Machine-learning estimates for known or invented materials (not simulated directly)

ML-r²SCAN+D4 run on As2OS2(10-1) (space group P-1) finished: ionisation energy = 5.79 eV